Surrogate-model predictions

{"formula": "monoclinic HfO₂", "case": "Nb_{Hf}-In_{Hf}", "xc": "surrogate HSE", "remark": "shallow levels aren't counted", "(0/-1) thermodynamic transition level above the valence band edge [eV]": 4.02}